Crystal  Symmetry  Theory  Result
SrCuAs2O7  P21/c, monoclinic  ML-HSE06  normal-incidence reflectance below the band gap 0.073
MnZrO4  P2/c, monoclinic  ML-HSE06  predicted direct band gap 3.46 eV